* SrPd2CuGa2 (C2/c): ML-r²SCAN universal anisotropy index A^U 0.9
* NiTiGeO₅ (C2): ML-r2SCAN+U universal anisotropy index A^U 0.5
* BaNi₂In₉ (P6/mmm): ML-r²SCAN universal anisotropy index A^U 0.8
* RbIn5S6 (P21/m): ML-r2SCAN+rVV10 universal anisotropy index A^U 0.8
* Pt4Zn5Au (P4/mmm): ML-r²SCAN universal anisotropy index A^U 0.8
* NbTi4Mo5 (P4/mmm): ML-r²SCAN universal anisotropy index A^U 3
* DyPtGe₂ (Immm): ML-r²SCAN universal anisotropy index A^U 0.3
* SbOsB4 (Cmmm): ML-r²SCAN universal anisotropy index A^U 0.7